AlAs0.5Sb0.5/CdS0.4375Se0.5625 heterojunction on GaAs(001) | ML-HSE06 + SOC (remark: this method failed a lab check) | valence band offset Ev(AlAs0.5Sb0.5) − Ev(CdS0.4375Se0.5625): 1.21 eV
NaHg8 (P6/mmm) | ML-r2SCAN | formation enthalpy: -0.08 eV per atom
WMnS4 (P-6m2), titanium replacing tungsten, at the defect's most favorable μ limit | ML-r2SCAN+rVV10 with HSE06 band edges (remark: further charges may be stable) | formation energy (EF = Eg/2): 0.59 eV
Cs2BAsTe(0 1 1) (Ima2) | ML-r2SCAN+rVV10 | surface energy per unit area: 0.21 J/m²